Predictions of a model fitted to DFT for possibly hypothetical materials

[ML-r2SCAN+D3] amorphous As4Si14Se82 (remark: a learned potential made the glass): formation energy = -0.1 eV atom⁻¹
[ML-r²SCAN] amorphous Mg0.59Y0.41O1.2 (remark: a learned potential made the glass): formation energy = -3.1 eV atom⁻¹
[ML-r2SCAN+D3] amorphous Ge14Sb7Te79 (remark: a learned potential made the glass): formation energy = 0.1 eV atom⁻¹
[ML-r2SCAN+D3] amorphous Se0.38Ge0.23Sb0.23Te0.16 (remark: a learned potential made the glass): formation energy = -0.1 eV atom⁻¹